Machine-learning estimates, not calculations

Crystal; Case; Method; Binding energy (positive if they attract) (between neutral defects) [eV]
monoclinic HfO2; As_Hf-In_Hf complex; surrogate HSE06; 3.36